These calculated values have been blurred a little, so none is exact.

For a sulfur dopant on an oxygen site complexed with a zinc dopant on a gallium site (SO–ZnGa) in beta-gallium oxide (C2/m, #12) (remark: S_O–Zn_Ga(+5) can rearrange into a lower defect; S_O–Zn_Ga(+5) has rearranged away from the named sites; S_O–Zn_Ga(+5) may not be converged; the host may rearrange around S_O–Zn_Ga(+5)), we find the approximate PBE0 trap level E_t − E_v (5+/3+) to be 1.96 eV.
We consider a magnesium dopant on an aluminum site complexed with a vacant aluminum site (MgAl–VAl) in aluminum nitride (remark: Mg_Al–v_Al(+2) can rearrange into a lower defect; the host may rearrange around Mg_Al–v_Al(+2); Mg_Al–v_Al can rearrange into a lower defect), for which the approximate r2SCAN trap level E_t − E_v (2+/0) is about -0.70 eV.
Within the approximate r2SCAN approximation, the trap level E_t − E_v (3-/7-) for a carbon dopant on a silicon site complexed with an oxygen dopant on a nitrogen site (CSi–ON) in β-silicon nitride (P6_3/m, #176) (remark: some electrons of C_Si–O_N(-3) may be the host's own; C_Si–O_N(-7) can rearrange into a lower defect; the host may rearrange around C_Si–O_N(-7); C_Si–O_N(-7) may not be converged; some electrons of C_Si–O_N(-7) may be the host's own) takes the value about 4.53 eV.
We report the approximate HSE06 trap level E_t − E_v (5-/6-) for a magnesium dopant on a hafnium site complexed with a tungsten dopant on a hafnium site (MgHf–WHf) in ordered Hf0.5Zr0.5O2 (Pc, #7, an ordered alloy) (remark: some electrons of Mg_Hf–W_Hf(-5) may be the host's own; Mg_Hf–W_Hf(-5) may not be converged; some electrons of Mg_Hf–W_Hf(-6) may be the host's own; Mg_Hf–W_Hf(-6) may not be converged) as 5.80 eV.
According to approximate HSE06, the trap level E_t − E_v (+/0) for Al on Hf's site next to Y on Hf's site in HfO2 (Pca21) (remark: the host may rearrange around Al_Hf–Y_Hf(+1)) equals about 0.75 eV.
Approximate r2SCAN predicts the trap level E_t − E_v (+/0) for a beryllium dopant on a gallium site complexed with a fluorine dopant on an oxygen site (BeGa–FO) in β-gallium oxide to be -0.2 eV.
Evaluating the trap level E_t − E_v (+/0) for a sulfur dopant on a phosphorus site complexed with a vacant indium site (SP–VIn) in indium phosphide (remark: S_P–v_In(+1) can rearrange into a lower defect; S_P–v_In can rearrange into a lower defect) with approximate r2SCAN gives about -0.04 eV.
The approximate PBE0 value of the acceptor ionization energy (0/-) for a carbon dopant on an oxygen site complexed with a copper interstitial (C_O–Cu_i) in α-quartz silica (P3_221, #154) is about 4.9 eV.
